These calculated values have been blurred a little, so none is exact

With approximate HSE06, we obtain for the first-neighbour pair formed by a single F interstitial and Nb occupying one Hf site in monoclinic HfO2 (remark: Nb_Hf–F_i can rearrange into a lower defect; F_i can rearrange into a lower defect) a binding energy for E_F pinned at mid-gap of 0.29 eV.